Al0.125Ga0.875As0.5P0.5/AlP on GaP(001) | ML-HSE06 with spin–orbit coupling (remark: this method failed a lab check) | conduction-band edge of AlP above that of Al₀.₁₂₅Ga₀.₈₇₅As₀.₅P₀.₅: -0.55 eV
(213̄4) rhombohedral TaLiO₃ surface (R3̄, no. 148) | ML-DFT (r2SCAN) | IP: 7.43 eV
tetragonal SiO₂ (I4̄2d, no. 122), Al at the Si position (AlSi) | ML-r2SCAN with HSE06 band edges (remark: further charges may be stable) | E(-1/0) - E_VBM: 2.78 eV
AlSiBNaOx glass (Al:Si:B:Na = 37:33:20:10) | ML-r2SCAN+rVV10 (remark: a learned potential made the glass) | ρ: 2.38 g/cm^3
Ti–Hf–Zr–Si glass (61 at.% Ti, 18 at.% Hf, 10 at.% Zr and 11 at.% Si) | ML-DFT (r2SCAN) (remark: a learned potential made the glass; the modulus is about 15% above a fully relaxed glass's) | E: 100 GPa
bilayer GeGa₂ | ML-r2SCAN+rVV10 (remark: this method failed a lab check) | work of adhesion: 0.366 J m⁻²
Ge–As–Te–S glass (12 at.% Ge, 13 at.% As, 35 at.% Te and 40 at.% S) | ML-r2SCAN+D3 (remark: a learned potential made the glass) | predicted bandgap without tail states: 1.40 eV
trigonal Al₃AuRh (P3m1, no. 156) | ML-DFT (r2SCAN) | enthalpy of formation: -0.71 eV atom⁻¹